Within ML-r²SCAN, Li3CePu2Se6 (C2/m, monoclinic) (temp. 300 K) is found to have a frequency below which heat is carried (90%) of 92 cm-1. Na2MgSnTe4 (I-4, tetragonal) (temp. 300 K) was studied in ML-r2SCAN+rVV10, where its frequency below which heat is carried (90%) equals 70 cm-1. AlPbS (P21/c, monoclinic) (temp. 300 K) was studied in ML-r²SCAN, where its frequency below which heat is carried (90%) equals 163 cm-1. Within ML-r²SCAN, SrRhF5 (P212121) (at 300 K) is found to have a frequency below which heat is carried (90%) of 187 cm-1. ZnInIO6 (P312, trigonal) (temp. 300 K) was studied in ML-r²SCAN, where its frequency below which heat is carried (90%) equals 172 cm-1. SrSO3 (P21) (at 300 K) was studied in ML-r²SCAN, where its frequency below which heat is carried (90%) equals 128 cm-1. Within ML-r²SCAN, SrCuO2 (P4/mmm) (at 300 K) is found to have a frequency below which heat is carried (90%) of 256 cm-1. Within ML-r2SCAN+U, MnPtTiO6 (Cc, monoclinic) (temp. 300 K) is found to have a frequency below which heat is carried (90%) of 159 cm-1. Within ML-r2SCAN+U, GaVMoO6 (P42nm, tetragonal) (temp. 300 K) is found to have a frequency below which heat is carried (90%) of 251 cm-1. Within ML-r²SCAN, Ce4Si3S12 (R3c, rhombohedral) (temp. 300 K) is found to have a frequency below which heat is carried (90%) of 102 cm-1. Li4CdCuSiSbSe7 (I-4, tetragonal) (temp. 300 K) was studied in ML-r²SCAN, where its frequency below which heat is carried (90%) equals 73 cm-1. Within ML-r²SCAN, SrAlSbO (P63mc, hexagonal) (temp. 300 K) is found to have a frequency below which heat is carried (90%) of 126 cm-1. Within ML-r²SCAN, Ba2Sr4BrN3Cl2 (R-3m, rhombohedral) (temp. 300 K) is found to have a frequency below which heat is carried (90%) of 168 cm-1. CaS2 (C2/c) (at 300 K) was studied in ML-r2SCAN+rVV10, where its frequency below which heat is carried (90%) equals 184 cm-1. HgMg3O4 (P-1) (at 300 K) was studied in ML-r²SCAN, where its frequency below which heat is carried (90%) equals 342 cm-1. BaV2O6 (P-31m) (at 300 K) was studied in ML-r²SCAN, where its frequency below which heat is carried (90%) equals 322 cm-1. Within ML-r2SCAN+U, CoMoO3F2 (Cmcm, orthorhombic) (temp. 300 K) is found to have a frequency below which heat is carried (90%) of 462 cm-1. CaBaO2 (P4/mmm, tetragonal) (temp. 300 K) was studied in ML-r²SCAN, where its frequency below which heat is carried (90%) equals 302 cm-1. Na6Mg2(CO3)4(SeO4) (Fd-3, cubic) (temp. 300 K) was studied in ML-r²SCAN, where its frequency below which heat is carried (90%) equals 145 cm-1. Within ML-r²SCAN, NaH2PO4 (I41/amd, tetragonal) (temp. 300 K) is found to have a frequency below which heat is carried (90%) of 219 cm-1. YInTeO6 (P-31c, trigonal) (temp. 300 K) was studied in ML-r2SCAN+U, where its frequency below which heat is carried (90%) equals 157 cm-1. Y2MgSiO6 (P21/c, monoclinic) (temp. 300 K) was studied in ML-r2SCAN+U, where its frequency below which heat is carried (90%) equals 243 cm-1. TiCu6OsRu3O13 (P4/nmm) (at 300 K) was studied in ML-r2SCAN+U, where its frequency below which heat is carried (90%) equals 189 cm-1. Within ML-r2SCAN+U, Ho2Cd(CrO4)2(TeO3)2 (Cmc21) (at 300 K) is found to have a frequency below which heat is carried (90%) of 222 cm-1. Within ML-r²SCAN, LiH2PO4 (Pna21) (at 300 K) is found to have a frequency below which heat is carried (90%) of 161 cm-1. Cu2MnO4 (C2/c, monoclinic) (temp. 300 K) was studied in ML-r2SCAN+U, where its frequency below which heat is carried (90%) equals 189 cm-1. Within ML-r2SCAN+rVV10, MgMn2Se3 (Immm, orthorhombic) (temp. 300 K) is found to have a frequency below which heat is carried (90%) of 131 cm-1. La3AgSiTe7 (P63, hexagonal) (temp. 300 K) was studied in ML-r2SCAN+rVV10, where its frequency below which heat is carried (90%) equals 62 cm-1. Y2OSe2 (P-31m, trigonal) (temp. 300 K) was studied in ML-r²SCAN, where its frequency below which heat is carried (90%) equals 147 cm-1. SrBeOS (Cmc21, orthorhombic) (temp. 300 K) was studied in ML-r²SCAN, where its frequency below which heat is carried (90%) equals 249 cm-1. Within ML-r2SCAN+rVV10, OsSbS (Pbca, orthorhombic) (temp. 300 K) is found to have a frequency below which heat is carried (90%) of 124 cm-1. Within ML-r2SCAN+U+rVV10, Li3W2Cl9 (P63/mmc) (at 300 K) is found to have a frequency below which heat is carried (90%) of 73 cm-1.